Estimates for ideal, clean interfaces

{"compound": "thorium disulfide (001) deposited on silver(III) oxide (110)", "method": "ML-predicted r2SCAN+rVV10", "work of separation [J/m²]": 3.27}
{"compound": "zirconium(0001) on C-terminated ditungsten carbide (110)", "method": "ML-predicted r2SCAN+rVV10", "remark": "this method has passed no lab check, and failed one on pairs that react", "work of separation [J/m²]": 4.95}
{"compound": "praseodymium hexaboride (111) deposited on niobium monoxide (100)", "method": "ML-predicted r2SCAN+rVV10", "work of separation [J/m²]": 2.91}
{"compound": "bismuth orthosilicate (110) deposited on BaMg2P2(10-11)", "method": "ML-predicted r2SCAN+rVV10", "work of separation [J/m²]": 0.91}
{"compound": "P4/mbm Ta3B2(100) on Pnnm RuSb2(110)", "method": "ML-predicted r2SCAN+rVV10", "remark": "this method failed a lab check: work of separation", "work of separation [J/m²]": 3.29}
{"compound": "tantalum(110) deposited on rubidium hexachloroplatinate (111)", "method": "ML-predicted r2SCAN+rVV10", "remark": "this method failed a lab check: work of separation", "work of separation [J/m²]": 1.63}
{"compound": "R-3m BaTiF6(10-10) on Cmmm CdUO4(010)", "method": "ML-predicted r2SCAN+rVV10", "work of separation [J/m²]": 0.45}
{"compound": "diyttrium carbide (0001) deposited on diniobium carbide (201)", "method": "ML-predicted r2SCAN+rVV10", "work of separation [J/m²]": 2.8}